As a reference point, cubic Al13 Np1 (space group Fm$\bar{3}$c) has an ML-estimated atomic volume of 17.81 Å³/atom.